| Formula | Space group | Case | Method | Remark | Result |
|---|---|---|---|---|---|
| ScCuCaSrO3S | P4/nmm, tetragonal | - | ML-HSE06 | - | estimated band gap 3.1 eV |
| (100) SnPt2Pa surface | Pnma, orthorhombic | - | ML-r2SCAN | - | work function 3.8 eV |
| Sn3PbO5 | P21, monoclinic | - | ML-r2SCAN | - | shear modulus 25 GPa |
| CdK2GeTeSeS2 | Cm, monoclinic | neutral K vacancy defect (Vac(K)), K-rich growth conditions | ML-r2SCAN+rVV10 | - | defect formation energy 3.6 eV |
| double-layer V2PtS6 | - | - | ML-r2SCAN+rVV10 | this method failed a lab check | work of separation 0.36 J/m² |
| non-crystalline aluminum-boron-hydrogen (33 at.% Al, 34 at.% B and 33 at.% H, 2.020 g/cm3) | - | - | ML-r2SCAN | a learned potential made the glass | static dielectric constant 13 |
| Immm LiC(011) on Pmc21 AlGaN2(100) [wurtzite (11-20)] | - | - | ML-r2SCAN+rVV10 with HSE06 band edges | - | valence offset (film less substrate) -1.5 eV |
| (001) Pd2RhCa3La3 surface | Pnma, orthorhombic | - | ML-r2SCAN | - | work function 2.6 eV |
| 3C-SiC(001)–TiB2 interface | - | - | ML-r2SCAN with HSE06 band edges | this method failed a lab check | electron barrier 0.3 eV |
| non-crystalline silicon-arsenic-tellurium-selenium (13 at.% Si, 17 at.% As, 11 at.% Te and 59 at.% Se) | - | - | ML-r2SCAN+D3 | a learned potential made the glass | estimated gap without tail states 1.7 eV |
| crystalline V/SiO2 | - | - | ML-r2SCAN | a learned potential made the glass; this method failed a lab check | effective work function 3.9 eV |
| (10-11) Ir15Mn2Ba2 surface | R-3m, rhombohedral | - | ML-r2SCAN | - | adsorption energy of CO by r2SCAN -2.8 eV |